Estimated by a model fitted to DFT

cubic NiAl(110)/cubic NiO(100) by ML-predicted r²SCAN+rVV10 (remark: this method failed a lab check: work of separation) => work of separation 1.38 J/m²
Im-3m W(100) on P-3m1 AgScSe2(10-12) by ML-predicted r²SCAN+rVV10 (remark: this method failed a lab check: work of separation) => work of separation 2.39 J/m²
hexagonal Pt2Ge(10-10)/monoclinic Nb2O5(001) by ML-predicted r²SCAN+rVV10 (remark: this method failed a lab check: work of separation) => work of separation 0.74 J/m²
cubic GdSb(100)/cubic HfIr3(100) by ML-predicted r²SCAN+rVV10 => work of separation 3.49 J/m²
P63/mmc Ru(10-10) on Fd-3m Ge(100) by ML-predicted r²SCAN+rVV10 (remark: this method failed a lab check: work of separation) => work of separation 3.62 J/m²
Pb(001)/LiAlO2(100) interface by ML-predicted r²SCAN+rVV10 (remark: this method failed a lab check: a work of adhesion's change between two substrates) => work of separation 0.32 J/m²
cubic Mo(100)/tetragonal RuO2(101) by ML-predicted r²SCAN+rVV10 => work of separation 4.22 J/m²
orthorhombic LaGaO3(110)/tetragonal InPS4(100) by ML-predicted r²SCAN+rVV10 => work of separation 1.08 J/m²
Fm-3m TbTe(100) on Pnnm NiSb2(101) by ML-predicted r²SCAN+rVV10 => work of separation 1.29 J/m²
tetragonal Ti5Te4(100)/cubic Au(111) by ML-predicted r²SCAN+rVV10 => work of separation 0.88 J/m²
P63/mmc TiSe(10-10) on Pm-3m CoGa(111) by ML-predicted r²SCAN+rVV10 => work of separation 2.16 J/m²
cubic Pt(100)/cubic Ta(111) by ML-predicted r²SCAN+rVV10 => work of separation 6.84 J/m²
cubic CeO2(110)/monoclinic Pb2O3(100) by ML-predicted r²SCAN+rVV10 => work of separation 1.56 J/m²
hexagonal Be(10-10)/cubic SrO(100) by ML-predicted r²SCAN+rVV10 (remark: this method failed a lab check: work of separation) => work of separation 1.62 J/m²
P63/mmc CuScO2(11-20) on Fm-3m MgSe(100) by ML-predicted r²SCAN+rVV10 => work of separation 0.97 J/m²
I-42d AgGaS2(101) on F-43m CuI(100) by ML-predicted r²SCAN+rVV10 => work of separation 0.45 J/m²